* C₁₅H₁₄N₂OS (P1̄), neutral O monovacancy, oxygen-rich environment: ML-r2SCAN+rVV10 formation energy E_f 2.82 eV
* monoclinic V₂O₅(001) on top of trigonal SiO₂(101̄0): ML-r2SCAN+rVV10 with HSE06 band edges hole barrier from V₂O₅ into SiO₂ 0.37 eV
* CdSi₂O₆(110) surface (C2/c), from the bulk band edges: ML-hybrid DFT (HSE06) IP 8.09 eV
* Mg₂AuIn(112) surface (P4/mmm): ML-DFT (r2SCAN) surface energy per unit area 0.69 J m-2
* Mn5Si3-type Y₅Si₃(101̄0) on top of pyrochlore Ca₂Nb₂O₇(110): ML-r2SCAN+rVV10 with HSE06 band edges (remark: this method failed a lab check) electron injection barrier 0.28 eV
* CoPd₂Se₄ (P4̄m2): ML-DFT (r2SCAN) formation energy -0.27 eV per atom
* Zn₃GaAl (Fmm2): ML-DFT (r2SCAN) formation energy 0.08 eV per atom
* amorphous zirconium tin indium zinc oxide (Sn/(Zr+Sn+In+Zn) = 0.29, In/(Zr+Sn+In+Zn) = 0.21, Zn/(Zr+Sn+In+Zn) = 0.14): ML-r2SCAN+rVV10 (remark: a learned potential made the glass) formation energy E_f -2.47 eV per atom
* SrRu₂Ge₃ (Cmcm): ML-DFT (r2SCAN) Drude plasma energy ħΩ_p 3.03 eV
* amorphous SiO2/HfO2 with an oxide layer of 75% Sc and 25% V: ML-DFT (r2SCAN) (remark: a learned potential made the glass; this method failed a lab check; the HfO2 is largely crystalline) ΔV_T -0.151 V
* Ce₇Rh₃ (P6₃mc): ML-DFT (r2SCAN) predicted band gap 0.00 eV
* amorphous Y42Si31Al27 oxynitride with 13% N: ML-r2SCAN+rVV10 (remark: a learned potential made the glass) tensile modulus 114 GPa